Estimates, from a fitted model

# ML-estimated E_g [eV]; ML-estimated linear coefficient of thermal expansion [10⁻⁶/K]; ML-estimated T_m [K]; ML-estimated highest phonon frequency [wavenumbers]; ML-estimated Debye temperature Θ_D [kelvin]
Ga1.8Cu0.2Se2.5 1.90, 10, 1300, 294, 239
BiCsO₅Sc₂ 3.23, 11, 1600, 707, 339
Rb₃Pr₃P₃.₄₈As₀.₅₂S₁₆ 2.96, 20, 1200, 574, 227
La4CoS6O 1.76, 13, 1800, 424, 280
KZr₂BiSe₆ 1.03, 14, 1300, 254, 182
Mn2FeSb0.7Mo0.3O6 1.63, 9, 1500, 735, 499
Ba₆Al₀.₁Ga₁.₉SnSe₁₁ 2.04, 15, 1400, 304, 192
Na2EuSiO4 2.83, 15, 1500, 815, 403
Cs₂AgBi₀.₂Sb₀.₈Br₆ 2.14, 26, 800, 188, 139
OsGeS 1.22, 7.3, 1500, 441, 407
Ti₄CdCu₃S₁₂ 0.42, 12, 1300, 392, 329
CaTi₃.₆Te₀.₄Pd₃O₁₂ (Im3̄) 1.08, 9, 1600, 761, 542
BiOCl₀.₁Br₀.₉ 2.75, 22, 880, 496, 170
Br0.15Te0.85 0.73, 27, 600, 180, 138
Rb₃LuI₃Cl₃ 4.83, 33, 960, 228, 126
Nd₂PbNCl₅ 3.26, 19, 1100, 485, 207
SnSe0.87S0.09O0.01I0.03 0.91, 17, 930, 247, 186
In₁.₈Ga₀.₂HgSe₄ 1.44, 9, 1100, 237, 175
La₂HfSe₅ 0.97, 14, 1900, 228, 237
K2Nb4O11 3.59, 8, 1700, 974, 410
HgSeTe₄ 0.69, 18, 710, 182, 148
Zn₀.₇Ca₀.₃As₂O₄ 3.80, 16, 890, 822, 293
Hg0.8Co0.2Se 0.67, 9, 960, 233, 149
TbTa₀.₈Nb₀.₂O₄ 4.50, 9, 2200, 827, 418